According to ML-HSE06, the point defect S(N) in cubic Sr4P6ON12 (I-43m, No. 217) (remark: further charges may be stable) has a (+/0) thermodynamic transition level above the valence band edge of 3.5 eV.
According to ML-DD-RSH-CAM, the point defect v(W) in triclinic W2SiO6 (P-1, No. 2) (remark: further charges may be stable) has a (+/0) thermodynamic transition level above the valence band edge of 0.7 eV.
According to ML-r²SCAN with HSE06 band edges, the point defect N(O) in monoclinic calcium metasilicate (P21/c, No. 14) (remark: further charges may be stable) has a (+/0) thermodynamic transition level above the valence band edge of 1.3 eV.
According to ML-DD-RSH-CAM, F on O's site in BaBiSbO6 (P-31c) (remark: further charges may be stable) has a (+/0) thermodynamic transition level above the valence band edge of 3.8 eV.